Machine-learning estimates for real and hypothetical materials (not simulated directly)

| Formula | Symmetry | System | Method | Result |
|---|---|---|---|---|
| Ba5Y3Sc2Al3Bi2O20 | P-1 | - | ML-DFT (r2SCAN) | bulk modulus 110 GPa |
| OsMo7Se16 | Cm | (001) surface | ML-DFT (r2SCAN) | *NH3 adsorption energy ΔE from r2SCAN -0.83 eV |